Rough figures, taken from calculations and perturbed at random

- orthorhombic hafnium oxide in Pca2_1, No. 29, nearest-neighbor Zr(Hf)–Sr(Hf) pair: approximate HSE06 pairing energy ((Sr(Hf)–Zr(Hf))[2-] from Sr(Hf)[2-] + Zr(Hf)[0], > 0 is attractive) 0.2 eV